ML-estimated formation enthalpy per atom of CuSb is -0.01 eV/atom at RT.
ML-estimated formation enthalpy per atom of Rb2HgI4 is -0.92 eV/atom at RT.
ML-estimated formation enthalpy per atom of BiS0.3Se0.7I is -0.34 eV/atom at RT.
ML-estimated formation enthalpy per atom of KPt2 [No. 194] is -0.29 eV/atom at RT.
ML-estimated formation enthalpy per atom of Cd2TeSe is -0.62 eV/atom at RT.
ML-estimated formation enthalpy per atom of YCl3O12 is -0.67 eV/atom at RT.
ML-estimated formation enthalpy per atom of Li3WN3 is -0.73 eV/atom at RT.